Estimates from a network trained on simulations (not first-principles results)

According to ML-DFT-r2SCAN, Ag4Au2Si [Cmmm] has a predicted band gap of 0.00 eV. According to ML-DFT-r2SCAN, CoPt2Be [P4/mmm] has a predicted band gap of 0.00 eV. At the ML-DFT-r2SCAN level, Fe2SiB2Pt3Rh [Cm] shows a predicted band gap of 0.00 eV. According to ML-r2SCAN+rVV10, Ir(SH)S [R3m] has a predicted band gap of 1.80 eV. According to ML-r2SCAN+D4, ScTa2MoO8 [C2/m] has a predicted band gap of 1.14 eV. According to ML-DFT-r2SCAN, CaMo2C3 [P6_3/mmc] has a predicted band gap of 0.00 eV. According to ML-DFT-r2SCAN, Pb9Mn2Ge8 [Pnma] has a predicted band gap of 0.00 eV. According to ML-DFT-r2SCAN, La4Re3 [I4/mmm] has a predicted band gap of 0.00 eV.